Be₂CON₂ (Pnma, #62) by ML-DFT (r2SCAN) -> density-of-states mass m_d* for holes 2.29 m0